Estimates, from a fitted model

# ML-estimated Debye temperature [K]
DyMnGe3 (P63/mmc) = 294
O4RhFe2 = 445
LuAl2Pd4.5Au0.5 = 287
Co4Cr2Si5 (Ibam, #72) = 603
ZnP = 380
Li0.3Ca0.7Cu3Ru4O12 (Im-3) = 516
TaCoSe2 = 217
BaP12Au4 = 270